Ba$_2$GaSbS$_5$ (space group Pnma, #62) was studied in ML-r²SCAN+rVV10, where its shear elastic modulus equals 19.7 GPa.
CoZn2 (space group Pnma) was studied in ML-r²SCAN, quasi-harmonic to first order, where its mean linear thermal expansion coefficient at room temperature from r2SCAN equals 16.9 10⁻⁶/K.
(Bi,Ce)O$_x$-inserted amorphous SiO$_2$/HfO$_2$ (inserted cations: 75% Bi, 25% Ce) was studied in ML-DFT (r2SCAN) (remark: a learned potential made the glass; this method failed a lab check; the HfO2 is largely crystalline), where its threshold voltage shift ΔV$_{th}$ equals -0.640 V.
Within ML-DFT (r2SCAN), the BeAu/AlN (0001) metal-semiconductor junction is found to have an interfacial energy γ of 1.21 J/m2.
Zn$_2$FeAu (space group Pmmm, #47) was studied in ML-DFT (r2SCAN), where its Drude plasma frequency equals 4.51 eV.
Sc$_5$Fe$_3$Cu$_3$Ir$_2$ (space group Cmmm, #65) was studied in ML-DFT (r2SCAN), where its E$_f$ equals -0.39 eV/atom.
Within ML-r²SCAN+rVV10 with HSE06 band edges, I4/mmm SrO$_2$ (001) covered by I-42m Cu$_2$CdGeSe$_4$ (103) is found to have a valence band lineup (Cu$_2$CdGeSe$_4$ measured from SrO$_2$) of 1.35 eV.
P2$_1$/m TaSe$_3$ (10-1) on top of I222 Ag$_2$BaSnS$_4$ (001) was studied in ML-r²SCAN+rVV10 (remark: this method failed a lab check), where its W$_{sep}$ equals 0.25 J/m2.